ScTi2C3 (I4/mmm), Ti migration by the interstitial mechanism, path: the easiest | ML-r2SCAN on a learned potential's paths | Em 0.95 eV
trigonal MnGa(AsH6)H6 (No. 156) | ML-r2SCAN+U+rVV10 | shear modulus μ 8.2 GPa
melt-quenched amorphous As9Ge38Sb9Te44 | ML-r2SCAN+rVV10 (remark: a learned potential made the glass) | ΔEf 0.07 eV per atom
Al0.75Ga0.25As0.25Sb0.75/AlAsSb (87.5% Sb) interface, (001) orientation, at the in-plane lattice constant of InP | ML-HSE06 + SOC (remark: this method failed a lab check) | band offset CBM(AlAs0.125Sb0.875) − CBM(Al0.75Ga0.25As0.25Sb0.75) -0.10 eV